Approximate values: calculated results with some random noise added.

The approximate r2SCAN+rVV10 prediction for the work of separation of Ag(111) on top of BP(110) (zinc blende structure) (remark: this method failed its lab check) is about 1.42 J/m².
Within the approximate r2SCAN+rVV10 approximation, the unrelaxed work of separation for an Al(110) contact to single-layer h-BN takes the value 0.02 J/m².
The shift of the electron barrier that approximate HSE06 (Ansatz, unrelaxed) assigns to As for Ge in plane 5 (site 3, with 3 Ge and 1 Si as neighbours) at a contact of amorphous Ti0.50(Si,Ge)0.50 on Si0.5Ge0.5, sample 9 is -1.02 eV.
For vacancy-assisted diffusion of substitutional cobalt on rhodium sites in fcc elemental rhodium, the approximate r2SCAN meta-GGA solute-vacancy binding energy (positive if they attract) is -0.1 eV.
Approximate r2SCAN+rVV10 predicts the unrelaxed work of separation for a TaSe2 contact to single-layer SnSe to be 0.56 J/m².
The predicted upper bound on the migration barrier (within the (0 1 0) plane) for magnesium hopping between interstitial positions in ordered ferroelectric Hf0.5Zr0.5O2 (doubly positive), using approximate r2SCAN meta-GGA, is 2.6 eV.
Density functional theory with approximate HSE06 with spin–orbit coupling puts the hole barrier from the first layer into the second for Si0.875Ge0.125/Si0.75Ge0.25 on Si0.75Ge0.25(001) at about 0.16 eV.
For reference, the approximate HSE06 hybrid DFT binding energy (positive if they attract) (between neutral defects) for the Be_Ga–As_N complex in wurtzite gallium mononitride (remark: As_N–Be_Ga can rearrange into a lower defect) is about 1.82 eV.
For a system consisting of orthorhombic BaTiO3(010) grown on monoclinic LaTaO4(100), the approximate r2SCAN+rVV10 with HSE06 band edges valence offset (film less substrate) is 0.46 eV.
System: K on ZnTe(110) (remark: this method failed a lab check: a barrier's change between two contacts on one III–V crystal; this method failed a lab check: a barrier's change between two nitrides or other such compounds on Si or Ge); functional: approximate r2SCAN with HSE06 band edges; hole barrier: 0.3 eV.
Q: What is the approximate HSE06 hybrid DFT binding energy (positive if they attract) (between neutral defects) for the N_As–Ga_As complex in zinc-blende gallium monoarsenide (F-43m, No. 216)? A: 0.5 eV.
What does approximate r2SCAN meta-GGA give for the shift of the band offsets (In0.5Al0.5As less InP) of Fe in place of Al or In at the interface of In0.5Al0.5As on InP(001) (1.43×10¹⁴ per cm²)? -0.02 eV.
Our approximate r2SCAN meta-GGA estimate of the binding energy (positive if they attract) (S_O(+2) + F_i(0) → S_O–F_i(+2)) for S on O's site next to interstitial F in monoclinic HfO2 (P21/c) (remark: S_O–F_i can rearrange into a lower defect; the host may rearrange around F_i(0); F_i can rearrange into a lower defect) is 2.52 eV.
The approximate HSE06 hybrid DFT number for the metastable transition level below conduction band (+2/+1) of the F_O–C_O complex in monoclinic gallium sesquioxide is 2.18 eV.
We report the approximate HSE06 hybrid DFT transition level below conduction band (+3/+2) for the F_C–As_Si complex in 4H-carborundum (remark: at or just beyond a band edge in HSE06) as about 3.27 eV.
